Estimates, from a fitted model

Columns: ML-estimated volume per atom [Å³]; ML-estimated shear modulus μ [GPa]; ML-estimated coefficient of thermal conductivity [W m⁻¹ K⁻¹]; ML-estimated Debye characteristic temperature [kelvins]
CaYFe2O6 is 11.20, 77, 3.27, 520
Mg3 Ni2 O1 is 13.58, 50, 27.2, 450
Cs1 F4 H3 is 14.86, 5.4, 1.15, 180
Ca1 H2 S8 Sb2 Sr1 is 22.8, 14.2, 0.96, 230
K2 O20 P4 W3 is 14.01, 36.2, 2.90, 370
Rb3Au6.95Ga0.05 is 26.4, 13.5, 25.9, 130
CsZnFeP2O8 is 14.25, 33.5, 2.70, 390
B1 C1 Ni1 Tb1 is 12.26, 81, 27.2, 470